PrSi5Ni2AgPd9 in #31, (010) face by ML-DFT (r2SCAN) -> surface formation energy 1.4 J/m^2
CaTm2Ru2 in #139, (112) face by ML-DFT (r2SCAN) -> surface formation energy 1.1 J/m^2
ZrMgCo2Ni2 in I4mm, (100) surface by ML-DFT (r2SCAN) -> surface formation energy 1.9 J/m^2
PdPt5 in C2/m, (001) surface by ML-DFT (r2SCAN) -> surface formation energy 1.8 J/m^2